Crystal  Theory  Remark  Young's modulus [GPa]
amorphous Ge43S28Se29  ML-r2SCAN+rVV10  a learned potential made the glass  26.1
amorphous Ta43Fe38Hf19 oxide  ML-r2SCAN+rVV10  a learned potential made the glass  100
glassy B$_{23}$Co$_{61}$W$_{16}$  ML-DFT-r2SCAN  a learned potential made the glass; the modulus is about 15% above a fully relaxed glass's  210
melt-quenched amorphous Si20.8B7.6Ge6.2O65.4  ML-r2SCAN+rVV10  a learned potential made the glass  50.5
Hf$_{0.6}$Zr$_{0.31}$Al$_{0.09}$O$_{1.955}$ glass  ML-r2SCAN+rVV10  a learned potential made the glass  147
amorphous P60Al31Ta9  ML-DFT-r2SCAN  a learned potential made the glass; the modulus is about 15% above a fully relaxed glass's  87
H$_{19}$Zr$_{81}$ glass (density 2.066 g/cm³)  ML-r2SCAN+rVV10  a learned potential made the glass  74
glassy Co$_{23}$In$_{27}$Mo$_{50}$  ML-DFT-r2SCAN  a learned potential made the glass; the modulus is about 15% above a fully relaxed glass's  108